crystal; symmetry; theory; bulk modulus B [GPa]
Co2PdPt; P-6m2; ML-r2SCAN; 213